Learned estimates of DFT results for real and hypothetical materials (not simulated directly)

We ran ML-r2SCAN meta-GGA on CaHf₄As₆O₂₄ (R-3) and found that its hole mass is 19.5 m_e. We ran ML-r2SCAN+U+rVV10 on UIn₂Br₆ (P2₁/c) and found that its hole mass is 5.9 m_e. When BaMn(SeO4)2 (C2/m) is calculated with ML-r2SCAN+U, the hole mass is 9.3 m_e. We ran ML-r2SCAN meta-GGA on Fe₂Zr₂ThN₆ (Pna2₁) and found that its hole mass is 2.58 m_e. We ran ML-r2SCAN meta-GGA on Cu₂CrZrNaS₅ (P2/m) and found that its hole mass is 0.99 m_e. When C₁₈H₂₈N₂O₉ (C2) is calculated with ML-r2SCAN+rVV10, the hole mass is 12.0 m_e. When CoPtP2O7 (C2) is calculated with ML-r2SCAN+U, the hole mass is 6.8 m_e. When C₁₃H₉CdNO₄ (C2/c) is calculated with ML-r2SCAN+rVV10, the hole mass is 7.7 m_e. We ran ML-r2SCAN+rVV10 on ZnSrCaP₂ (Cmc2₁) and found that its hole mass is 0.45 m_e. We ran ML-r2SCAN+rVV10 on In₃Cd₂Al₇Sb₁₄ (Pbam) and found that its hole mass is 0.45 m_e. When Si₁₁H₁₀ClN₃O (P-1) is calculated with ML-r2SCAN+rVV10, the hole mass is 2.47 m_e. When SrMoP₂O₈ (C2/m) is calculated with ML-r2SCAN+U, the hole mass is 6.8 m_e. We ran ML-r2SCAN meta-GGA on InCoSm₃S₇ (P6₃) and found that its hole mass is 4.2 m_e. When MgRb₂S₃ (P-1) is calculated with ML-r2SCAN+rVV10, the hole mass is 3.07 m_e. We ran ML-r2SCAN+rVV10 on C₁₃H₁₄IN (P2₁) and found that its hole mass is 6.8 m_e. We ran ML-r2SCAN meta-GGA on Si₂HgB₂Pb₄O₁₂ (Pnma) and found that its hole mass is 2.93 m_e. When Rb2SiCl6 (Fm-3m) is calculated with ML-r2SCAN+rVV10, the hole mass is 2.16 m_e. When CoBr₂·6H₂O (C2/m) is calculated with ML-r2SCAN+U, the hole mass is 7.7 m_e. We ran ML-r2SCAN+rVV10 on K2Li6ZnS5 (P31m) and found that its hole mass is 1.47 m_e. When NdAlTeO6 (P-31c) is calculated with ML-r2SCAN, averaged at 300 K, over all directions, the mean hole mass is 4.9 mₑ. When Cs3ZrF7 (P1) is calculated with ML-r2SCAN meta-GGA, the hole mass is 26.5 m_e. We ran ML-r2SCAN+rVV10 on Ag₃Ga₁₂In₄Rb₂P₉Se₁₃ (P-4m2) and found that its hole mass is 0.86 m_e. We ran ML-HSE06 with spin-orbit coupling where it matters, averaged at 300 K, over all directions on InBiS (C2/m) and found that its mean hole mass in HSE06 is 0.322 mₑ. We ran ML-r2SCAN+rVV10 on AuKSiSeS₂ (C2/m) and found that its hole mass is 0.87 m_e.